# Neural-network predictions for known or invented materials (not calculations)

Task: estimate the ML-r²SCAN+rVV10 with HSE06 band edges result for I4/mmm Gd2BiO2(001) on P63mc AlN(11-20) (remark: this method failed a lab check; 4f levels left out).
Answer: electron barrier 2.45 eV

Q: What does ML-r²SCAN+rVV10 with HSE06 band edges give for Pm-3m FeCo(110) on R-3m B6As(01-12) (remark: this method failed a lab check)?
A: The electron barrier is 1.41 eV.

Task: estimate the ML-r²SCAN+rVV10 with HSE06 band edges result for a FeNi₃(100)/cubic C(100) stack, coincidence cell 3 (remark: this method failed a lab check).
Answer: electron barrier 4.36 eV

Task: estimate the ML-r²SCAN+rVV10 with HSE06 band edges result for Im-3m Ta(110) on Pmc21 AlGaN2(100) [wurtzite (11-20)], fit 2 (remark: this method failed a lab check).
Answer: electron barrier 1.55 eV

Q: What does ML-r²SCAN+rVV10 with HSE06 band edges give for a hexagonal NbN(101̄2)/Ba₂In₂O₅(100) stack (remark: this method failed a lab check)?
A: The electron barrier is 0.11 eV.

Q: What does ML-r²SCAN+rVV10 with HSE06 band edges give for Pm-3m LiTl(111) on Fm-3m RbF(100) (remark: this method failed a lab check)?
A: The electron barrier is 1.25 eV.

Q: What does ML-r²SCAN+rVV10 with HSE06 band edges give for Pm-3m AuZn(110) on P21/c HfO2(10-1) (remark: this method failed a lab check)?
A: The electron barrier is 2.18 eV.

Q: What does ML-r²SCAN+rVV10 with HSE06 band edges give for a NbP(001)/BAs(110) stack (remark: this method failed a lab check)?
A: The electron barrier is 1.49 eV.

Task: estimate the ML-r²SCAN+rVV10 with HSE06 band edges result for a MoC(101̄1)/SrZn₂As₂(0001) stack (remark: this method failed a lab check).
Answer: electron barrier 0.43 eV

Task: estimate the ML-r²SCAN+rVV10 with HSE06 band edges result for a PrH₂(111)/CaHCl(001) stack (remark: this method failed a lab check; 4f levels left out).
Answer: electron barrier 0.59 eV

Task: estimate the ML-r²SCAN+rVV10 with HSE06 band edges result for a ScPt₃(111)/PbSb₂O₆(101̄1) stack (remark: this method failed a lab check).
Answer: electron barrier 1.00 eV

Task: estimate the ML-r²SCAN+rVV10 with HSE06 band edges result for a Mo(110)/Te₃SeO₈(001) stack (remark: this method failed a lab check).
Answer: electron barrier 1.71 eV

Q: What does ML-r²SCAN+rVV10 with HSE06 band edges give for I4/mmm NbPd3(001) on Cmc21 Sr2Nb2O7(010) (remark: this method failed a lab check)?
A: The electron barrier is -0.10 eV.

Q: What does ML-r²SCAN+rVV10 with HSE06 band edges give for Fm-3m Ir(100) on Pm-3m CsPbBr3(100) (remark: this method failed a lab check)?
A: The electron barrier is 0.85 eV.

Task: estimate the ML-r²SCAN+rVV10 with HSE06 band edges result for an Ag(111)/V₂O₅(001) stack (remark: this method failed a lab check).
Answer: electron barrier 0.36 eV

Task: estimate the ML-r²SCAN+rVV10 with HSE06 band edges result for a Cr₃C₂(001)/BaAgSb(101̄0) stack (remark: this method failed a lab check).
Answer: electron barrier 0.51 eV

Task: estimate the ML-r²SCAN+rVV10 with HSE06 band edges result for a GdSb(100)/Y₃Al₅O₁₂(100) stack (remark: this method failed a lab check; 4f levels left out).
Answer: electron barrier 1.82 eV

Q: What does ML-r²SCAN+rVV10 with HSE06 band edges give for a ZrSiSe(001)/Nd₂O₂Se(0001) stack (remark: this method failed a lab check; 4f levels left out)?
A: The electron barrier is 2.54 eV.

Q: What does ML-r²SCAN+rVV10 with HSE06 band edges give for Pm-3m BaNbO3(110) on Fd-3m ZnGa2O4(110), fit 3 (remark: this method failed a lab check)?
A: The electron barrier is 0.41 eV.

Task: estimate the ML-r²SCAN+rVV10 with HSE06 band edges result for P63/mmc Zn(0001) on P-3m1 Pd3P2S8(0001) (remark: this method failed a lab check).
Answer: electron barrier 0.33 eV

Q: What does ML-r²SCAN+rVV10 with HSE06 band edges give for a WC(101̄1)/CaCd₂P₂(0001) stack (remark: this method failed a lab check)?
A: The electron barrier is 0.51 eV.

Q: What does ML-r²SCAN+rVV10 with HSE06 band edges give for a PtCoO₂(0001)/ScAlO₃(100) stack (remark: this method failed a lab check)?
A: The electron barrier is 3.23 eV.

Task: estimate the ML-r²SCAN+rVV10 with HSE06 band edges result for an YGa₂(112̄0)/CuGaS₂(101) stack (remark: this method failed a lab check).
Answer: electron barrier 1.04 eV

Task: estimate the ML-r²SCAN+rVV10 with HSE06 band edges result for a TaC(100)/Ga₄GeO₈(201̄) stack (remark: this method failed a lab check).
Answer: electron barrier -0.11 eV

Task: estimate the ML-r²SCAN+rVV10 with HSE06 band edges result for a Ti₃AlN(111)/SrSi₆N₈(100) stack (remark: this method failed a lab check).
Answer: electron barrier 1.49 eV

Q: What does ML-r²SCAN+rVV10 with HSE06 band edges give for R32 Ni3Se2(10-11) on Fm-3m Na2Te(110) (remark: this method failed a lab check)?
A: The electron barrier is 1.23 eV.

Q: What does ML-r²SCAN+rVV10 with HSE06 band edges give for a TiRu(100)/LiTa₃O₈(110) stack (remark: this method failed a lab check)?
A: The electron barrier is 0.48 eV.

Task: estimate the ML-r²SCAN+rVV10 with HSE06 band edges result for a Pd₃Te₂(110)/TbN(100) stack (remark: this method failed a lab check; 4f levels left out).
Answer: electron barrier 0.08 eV

Q: What does ML-r²SCAN+rVV10 with HSE06 band edges give for a Co₂B(110)/BAs(110) stack (remark: this method failed a lab check)?
A: The electron barrier is 1.35 eV.

Q: What does ML-r²SCAN+rVV10 with HSE06 band edges give for a PrPt₂(111)/NaI(100) stack (remark: this method failed a lab check; 4f levels left out)?
A: The electron barrier is 1.28 eV.

Q: What does ML-r²SCAN+rVV10 with HSE06 band edges give for a RuAl(110)/InTaO₄(010) stack (remark: this method failed a lab check)?
A: The electron barrier is 1.56 eV.

Q: What does ML-r²SCAN+rVV10 with HSE06 band edges give for a W₂C(111)/MgAl₂O₄(100) stack, coincidence cell 2 (remark: this method failed a lab check)?
A: The electron barrier is 2.91 eV.